Estimates, from a fitted model

Columns: ML-estimated lattice parameter a [nm]; ML-estimated Debye temperature [K]; ML-estimated thermal conductivity [W/(m K)]
Al0.7In0.3N (aluminum indium nitride) (space group No. 186), 0.350 656 20.2
Na6P4Pb3Se16 (space group No. 160), 0.93 164 0.54
Rb3NaHg2F8 (rubidium sodium mercury fluoride) (space group No. 164), 0.479 202 1.14
Na2ZnO2F (space group No. 225), 0.413 441 2.88
TeGeS (space group No. 164), 0.484 182 1.96
BaSnI2O6 (space group No. 148), 0.72 229 1.51
As2CuLa (space group No. 129), 0.408 276 14.0
Cr5Al4Br4 (chromium aluminum bromide) (space group No. 140), 0.463 277 3.92
SrNi5 (space group P6/mmm), 0.490 363 36.1
Cs9TbS6 (cesium terbium sulfide) (space group No. 140), 1.04 128 0.500
Cs2P2S9 (space group No. 146), 1.05 162 0.97
K2TiBr6 (potassium titanium bromide) (space group No. 225), 1.04 147 0.61
Hf0.622Zr5.598Mn0.73Te2.05 (hafnium zirconium manganese telluride) (space group No. 189), 0.85 275 5.5
Al4CoPdMnNi (space group No. 221), 0.345 461 22.6
NaSmAlF6 (sodium samarium aluminum fluoride) (space group No. 182), 0.63 374 2.21
TiMnCl4 (space group P6222), 0.469 223 1.85